Values estimated by a neural network for known or invented materials (not first-principles results).

Task: estimate the ML-DFT-r2SCAN result for orthorhombic Cs₃RhSc (Pnma, orthorhombic).
Answer: plasma frequency 1.65 eV

Task: estimate the ML-DFT-r2SCAN result for orthorhombic V₂₁NbZr₂As₇C₁₀ (Cmcm, orthorhombic).
Answer: plasma frequency 2.10 eV

Q: What does ML-r2SCAN+U give for ZnNi2NbPt6 (Cm)?
A: The plasma frequency is 3.03 eV.

Q: What does ML-DFT-r2SCAN give for Pu2Al17 (R-3)?
A: The plasma frequency is 3.09 eV.

Task: estimate the ML-DFT-r2SCAN result for tetragonal CuZr₂La (P4mm, tetragonal).
Answer: plasma frequency 3.65 eV

Task: estimate the ML-DFT-r2SCAN result for tetragonal Mo₃Zn₄Ba₂Si (P4̄m2, tetragonal).
Answer: plasma frequency 2.57 eV

Task: estimate the ML-DFT-r2SCAN result for orthorhombic CoV₅ (Cmmm, orthorhombic).
Answer: plasma frequency 4.81 eV

Task: estimate the ML-DFT-r2SCAN result for trigonal In₂AuPt (P3̄m1, trigonal).
Answer: plasma frequency 7.30 eV

Task: estimate the ML-DFT-r2SCAN result for tetragonal AuRu₂Zr₃ (P4/mmm, tetragonal).
Answer: plasma frequency 4.30 eV

Q: What does ML-r2SCAN, from the Fermi surface give for orthorhombic MnNiSc (Pnma, orthorhombic)?
A: The mean plasma frequency is 2.58 eV.

Task: estimate the ML-DFT-r2SCAN result for tetragonal CuMoHf₂ (P4/mmm, tetragonal).
Answer: plasma frequency 5.07 eV

Q: What does ML-DFT-r2SCAN give for monoclinic Pt₃NiB₂ (C2/m, monoclinic)?
A: The plasma frequency is 5.01 eV.